crystal  space group  theory  rigidity modulus [GPa]
Cu2PdGeS4  I-42m  ML-r²SCAN  24
BaMn3Al6NiSn2  P-31m  ML-r²SCAN  43
YHf2P3  #71  ML-GGA-PBEsol  82
LaPdAu  #63  ML-r²SCAN  23
LaRh2In  #123  ML-r²SCAN  35
B5C36N5  Cm  ML-r²SCAN  100
LiHgBiGe  #139  ML-r²SCAN  11
As3Sn  I4/mmm  ML-r²SCAN+rVV10  34